{"formula": "Y5Sn3 on BP(110)", "xc": "ML-r²SCAN", "areal energy density of the interface [J/m²]": 0.4}
{"formula": "Ti3Se4", "sg": "P63/m", "xc": "ML-r²SCAN", "intrinsic resistivity at 300 K [uOhm cm]": 89}
{"formula": "AlI6Y", "sg": "P-1, no. 2", "xc": "ML-HSE06", "predicted bandgap [eV]": 3.3}
{"formula": "BaLa2S4TeZn", "sg": "I4/mcm, no. 140", "xc": "ML-r²SCAN", "hole eff. mass [m₀]": 0.7}
{"formula": "single-layer WS2/Ir(100)", "xc": "ML-r2SCAN+rVV10 with HSE06 band edges", "remark": "this method failed a lab check", "barrier height ΦBn [eV]": 0.9}
{"formula": "amorphous Sb30Te30Se40", "xc": "ML-r2SCAN+rVV10", "remark": "a learned potential made the glass", "density [g/cm³]": 5.5}
{"formula": "amorphous Ba62Zr22Sc16 oxynitride with 23% N", "xc": "ML-r2SCAN with HSE06's shift", "remark": "a learned potential made the glass; this method failed a lab check", "predicted band gap energy by the Tauc method [eV]": 3.1}
{"formula": "melt-quenched amorphous Sn26.5Zn7.4Mg2.9O63.2", "xc": "ML-r²SCAN", "remark": "a learned potential made the glass", "total dielectric constant (electronic + ionic)": 14}
{"formula": "Fe9Ga2InO3", "sg": "Cmcm, no. 63", "xc": "ML-r²SCAN", "remark": "without LO-TO splitting", "highest optical phonon frequency at Γ [cm⁻¹]": 520}
{"formula": "R-3c Ni3C(01-12) on Fm-3m Rh(111)", "xc": "ML-r2SCAN+rVV10", "remark": "this method failed a lab check", "ideal work of separation (W_sep) [J/m²]": 4.5}
{"formula": "single-layer PtTe2/ZrTe2", "xc": "ML-r2SCAN+rVV10 with HSE06 band edges", "remark": "this method failed a lab check", "barrier height ΦBn [eV]": 0.9}
{"formula": "CeI6V", "sg": "P-31m, no. 162", "xc": "ML-r2SCAN+U+rVV10", "electron band mass [m₀]": 19}
{"formula": "Na2PbCl4", "sg": "Pbam", "xc": "ML-r2SCAN+U", "remark": "without LO-TO splitting", "highest optical phonon frequency at Γ [cm⁻¹]": 227}
{"formula": "Ca6NiO4S5", "sg": "P2/c, no. 13", "xc": "ML-r2SCAN+rVV10", "enthalpy of formation [eV atom⁻¹]": -2.3}
{"formula": "Ba3MoO9Se2", "sg": "P-3m1, no. 164", "xc": "ML-r2SCAN+U", "enthalpy of formation [eV atom⁻¹]": -2.2}
{"formula": "N2OTa2", "sg": "P2/m, no. 10", "case": "(101)-oriented surface", "xc": "ML-RPBE", "H adsorption energy (RPBE) [eV]": -0.6}
{"formula": "Li7O6Sb", "sg": "R3, no. 146", "xc": "ML-r2SCANh", "electronic part of the relative permittivity (εel)": 2.9}
{"formula": "AlBa3O6Sb2", "sg": "Imma, no. 74", "xc": "ML-r2SCAN+U", "K0 [GPa]": 75}
{"formula": "amorphous Ta60Si40 oxynitride with 28% N", "xc": "ML-r²SCAN", "remark": "a learned potential made the glass", "formation energy [eV atom⁻¹]": -2.3}
{"formula": "nickel niobate", "sg": "C2/m, no. 12", "xc": "ML-r2SCAN+U", "predicted bandgap [eV]": 3.0}
{"formula": "CaNaO15W5", "sg": "P3m1, no. 156", "xc": "ML-GGA-PBEsol", "G-modulus [GPa]": 92}
{"formula": "AcGdO4Sr", "sg": "P-1, no. 2", "xc": "ML-r²SCAN", "electron band mass [m₀]": 0.7}
{"formula": "Al7HLuMoO14", "sg": "P-1, no. 2", "xc": "ML-r2SCAN, quasi-harmonic to first order", "mean linear thermal expansion coefficient at 300 K from r2SCAN [×10⁻⁶ K⁻¹]": 6}
{"formula": "melt-quenched amorphous La33.8Ga7.4O52.9N5.9", "xc": "ML-r2SCAN+rVV10", "remark": "a learned potential made the glass", "tensile modulus [GPa]": 78}
{"formula": "Cu8Mn", "sg": "I4/mmm, no. 139", "case": "(110)-oriented surface", "xc": "ML-r2SCAN+rVV10", "WF [eV]": 4.6}
{"formula": "HfMnO4", "sg": "Pmn21, no. 31", "case": "(010)-oriented surface", "xc": "ML-r2SCAN+U", "VBM depth below vacuum [eV]": 7.5}
{"formula": "hexagonal NbN(10-10) on a cubic Ge(100) substrate, fit 4", "xc": "ML-r2SCAN+rVV10", "remark": "this method failed a lab check", "ideal work of separation (W_sep) [J/m²]": 1.3}
{"formula": "amorphous titanium-aluminum-zirconium (48 at.% Ti, 28 at.% Al and 24 at.% Zr)", "xc": "ML-r²SCAN", "remark": "a learned potential made the glass", "formation energy [eV atom⁻¹]": -0.1}
{"formula": "Ga4Li2Y", "sg": "I4/mmm, no. 139", "case": "Ga vacancy (V_Ga) diffusion, path: the easiest", "xc": "ML-r2SCAN on a learned potential's paths", "diffusion energy barrier [eV]": 0.5}
{"formula": "H2Na2SSe", "sg": "Pmc21, no. 26", "case": "V_H, under the most favorable growth conditions for the defect", "xc": "ML-r2SCAN with HSE06 band edges", "remark": "further charges may be stable", "formation energy (EF = Eg/2) [eV]": 0.8}
{"formula": "CuPd3Si4", "sg": "P21/m", "case": "(012) surface", "xc": "an ML model of the study of adsorption in HSE06 (starting from r2SCAN's structures)", "adsorption energy E_ads of CO calculated with the HSE06 hybrid functional [eV]": -0.6}
{"formula": "Nb6HgBi", "sg": "Cmcm", "case": "(110) surface", "xc": "ML-r²SCAN", "WF [eV]": 4.2}